Q: What does ML-DFT-r2SCAN give for a triclinic Ca₂ZrTiGe₂O₁₀(010) slab (P1̄, no. 2)?
A: The IP is 6.9 eV.

Q: What does ML-r2SCAN+rVV10 give for a monoclinic Be₄TiN₄(101̄) slab (P2/c, no. 13)?
A: The IP is 4.9 eV.

Q: What does ML-r2SCAN+U+rVV10 give for the (01-1) surface of Co2Cr3O12 (P-1)?
A: The IP is 8.4 eV.

Task: estimate the ML-DFT-r2SCAN result for a monoclinic Na₂Cd(SO₄)₂(110) slab (C2/c, no. 15).
Answer: IP 7.1 eV

Q: What does ML-r2SCAN+rVV10 give for the (113) surface of DyBiO2I2 (P4/nmm) (remark: 4f levels left out)?
A: The IP is 5.9 eV.

Task: estimate the ML-DFT-r2SCAN result for the (010) surface of CaSc2O4 (P21/m).
Answer: IP 5.2 eV

Task: estimate the ML-DFT-r2SCAN result for the (210) surface of NaNbO3 (P4/mbm).
Answer: IP 6.7 eV

Task: estimate the ML-DFT-r2SCAN result for a tetragonal Sr₂BaSi₂O₇(101) slab (P4̄2₁m, no. 113).
Answer: IP 5.0 eV

Q: What does ML-DFT-r2SCAN give for a trigonal CaZn₇O₈(112̄0) slab (P3m1, no. 156)?
A: The IP is 5.5 eV.

Q: What does ML-DFT-r2SCAN give for a monoclinic LiCu₃SrGe₂SeS₆(010) slab (Cc, no. 9)?
A: The IP is 5.1 eV.

Q: What does ML-DFT-r2SCAN give for a rhombohedral MoAlO₃(101̄4) slab (R3̄c, no. 167)?
A: The IP is 4.8 eV.

Task: estimate the ML-r2SCAN+rVV10 result for a tetragonal BeGa₂GeAs₄(102) slab (I4̄2m, no. 121).
Answer: IP 5.2 eV

Task: estimate the ML-r2SCAN+rVV10 result for the (102) surface of CuHg2AlSe4 (I-42m).
Answer: IP 5.4 eV

Task: estimate the ML-r2SCAN+rVV10 result for a trigonal SnCdSe₂(112̄0) slab (P3m1, no. 156).
Answer: IP 5.2 eV

Q: What does ML-r2SCAN+rVV10 give for the (001) surface of C10H10ClN3O2S (P-1)?
A: The IP is 5.6 eV.

Q: What does ML-DFT-r2SCAN give for a tetragonal K₂BeSnTe₄(110) slab (I4̄2m, no. 121)?
A: The IP is 3.4 eV.

Task: estimate the ML-r2SCAN+U result for a monoclinic Sr₂Cu(LaO₃)₂(110) slab (P2₁/c, no. 14).
Answer: IP 3.5 eV

Q: What does ML-DFT-r2SCAN give for an orthorhombic AcNpN₃(111) slab (Aea2, no. 41)?
A: The IP is 3.4 eV.

Q: What does ML-DFT-r2SCAN give for a tetragonal LiLaO₂(001) slab (I4₁/amd, no. 141)?
A: The IP is 4.0 eV.

Q: What does ML-DFT-r2SCAN give for an orthorhombic BaPbZr₂O₆(001) slab (Imm2, no. 44)?
A: The IP is 4.9 eV.

Task: estimate the ML-DFT-r2SCAN result for the (11-1) surface of In15IrTaV15O64 (P1).
Answer: IP 6.1 eV

Q: What does ML-DFT-r2SCAN give for the (110) surface of Be4SiO3N2 (Cmc21)?
A: The IP is 6.2 eV.

Q: What does ML-r2SCAN+rVV10 give for the (100) surface of Nb4MoO13 (Pm)?
A: The IP is 7.4 eV.

Task: estimate the ML-DFT-r2SCAN result for an orthorhombic PC₂NF₂(110) slab (Pmmn, no. 59).
Answer: IP 7.6 eV

Q: What does ML-r2SCAN+rVV10 give for a tetragonal KY₃O₅(101) slab (I4̄, no. 82)?
A: The IP is 4.5 eV.

Q: What does ML-DFT-PBEsol give for a monoclinic Li₁₂SnB₈O₂₀(131̄) slab (Cc, no. 9)?
A: The IP is 5.4 eV.

Task: estimate the ML-r2SCAN+rVV10 result for the (10-14) surface of TlSmS2 (R-3m) (remark: 4f levels left out).
Answer: IP 4.7 eV

Q: What does ML-r2SCAN+rVV10 give for the (001) surface of Zn3O6N8 (P21212)?
A: The IP is 6.5 eV.

Q: What does ML-DFT-r2SCAN give for the (01-18) surface of Ra3CdO4 (R-3m)?
A: The IP is 3.1 eV.

Q: What does ML-DFT-r2SCAN give for a triclinic YSc₃(BO₃)₄(001) slab (P1̄, no. 2)?
A: The IP is 6.9 eV.

Task: estimate the ML-DFT-r2SCAN result for a tetragonal Be₃CoSe₄(102) slab (I4̄2m, no. 121).
Answer: IP 5.9 eV

Task: estimate the ML-DFT-r2SCAN result for an orthorhombic V₂Mo₂O₁₁(120) slab (Pmn2₁, no. 31).
Answer: IP 8.2 eV